ordered SrGa1.5Al0.5 (space group P-6m2, No. 187) by ML-r2SCAN => reflectance (dip in reflectance) 32.5 %
BaRuNiP (space group P4/nmm) by ML-r2SCAN => reflectance (dip in reflectance) 35.8 %
CuMnNiY (space group I-4m2, No. 119) by ML-r2SCAN => reflectance (dip in reflectance) 47.3 %
ordered La4As0.5P1.5Ru (space group I4mm, No. 107) by ML-r2SCAN => reflectance (dip in reflectance) 38.2 %
V4Pt2CTe (space group P-3m1) by ML-r2SCAN => reflectance (dip in reflectance) 52.9 %
ZnAuY (space group Cmcm, No. 63) by ML-r2SCAN => reflectance (dip in reflectance) 42.6 %
Zn3Mn (space group Pm-3m, No. 221) by ML-r2SCAN => reflectance (dip in reflectance) 50.8 %
Cr3Ti10Hf5Ge6 (space group Cmmm, No. 65) by ML-r2SCAN => reflectance (dip in reflectance) 47.5 %
CoNb2HfGe3As2 (space group R3m, No. 160) by ML-r2SCAN => reflectance (dip in reflectance) 46.7 %
PdIn2Al3Ca3 (space group P63/mmc, No. 194) by ML-r²SCAN+rVV10 => reflectance (dip in reflectance) 52.3 %
ScRhCa2 (space group I4/mmm) by ML-r2SCAN => reflectance (dip in reflectance) 37.4 %
Au3Rh18Sc2Mg (space group P6/mmm, No. 191) by ML-r2SCAN => reflectance (dip in reflectance) 64.4 %
InRh5Y2Ge2 (space group P4/mbm, No. 127) by ML-r2SCAN => reflectance (dip in reflectance) 40.3 %
Y4Zr6Si5Ge5 (space group Pm) by ML-r2SCAN => reflectance (dip in reflectance) 43.9 %
Ga4Zn4Sr3 (space group Immm, No. 71) by ML-r2SCAN => reflectance (dip in reflectance) 39.8 %
ZnRu2AuY4 (space group R-3m, No. 166) by ML-r2SCAN => reflectance (dip in reflectance) 41.8 %
Pb6Ag6Ga6In3Ca2 (space group I-42m, No. 121) by ML-r2SCAN => reflectance (dip in reflectance) 68.1 %
Pd8Zn3Al16La4Ba (space group P23, No. 195) by ML-r2SCAN => reflectance (dip in reflectance) 49.0 %
SrAu2GaZr (space group P4/nmm) by ML-r2SCAN => reflectance (dip in reflectance) 48.3 %
IrGaMg2 (space group Cm, No. 8) by ML-r2SCAN => reflectance (dip in reflectance) 44.1 %
Ag5Au4Y (space group P4/mmm, No. 123) by ML-r2SCAN => reflectance (dip in reflectance) 49.3 %
Pt14Ni2Cu2Mn (space group Amm2, No. 38) by ML-r2SCAN => reflectance (dip in reflectance) 63.5 %
Bi3C2F (space group Immm, No. 71) by ML-r2SCAN => reflectance (dip in reflectance) 37.0 %
AlV4N2Sb (space group P-6m2, No. 187) by ML-r2SCAN => reflectance (dip in reflectance) 46.9 %
Al2TiV3 (space group P4mm, No. 99) by ML-r2SCAN => reflectance (dip in reflectance) 51.5 %
Co2MnZr3O (space group Fd-3m, No. 227) by ML-r2SCAN => reflectance (dip in reflectance) 48.6 %
Ir5Y6La9Se10 (space group P-3m1, No. 164) by ML-r²SCAN+rVV10 => reflectance (dip in reflectance) 24.0 %
YPdAu (space group I4mm) by ML-r2SCAN => reflectance (dip in reflectance) 33.1 %
MoCu3CaP4 (space group R-3m, No. 166) by ML-r2SCAN => reflectance (dip in reflectance) 39.8 %
Ga3Ir2RuZr3 (space group P-62m, No. 189) by ML-r2SCAN => reflectance (dip in reflectance) 42.3 %
Hf14In16As15Rh7N8 (space group C2/m, No. 12) by ML-r²SCAN+rVV10 => reflectance (dip in reflectance) 44.2 %
Nb2Au2Sr3 (space group C2/m, No. 12) by ML-r2SCAN => reflectance (dip in reflectance) 47.8 %